amorphous Si0.52Sr0.36Ti0.12O1.362N0.186 / an ML model of a learned potential / density ρ 3.4 g/cm^3